Surrogate-model predictions

A Cl_O-Co_i pair in alpha-quartz germanium oxide was studied in ML-HSE06, where its association energy (Cl_O⁺¹ + Co_i⁺¹ ⇌ (Cl_O-Co_i)⁺², energy cost of separating the pair) equals -0.72 eV.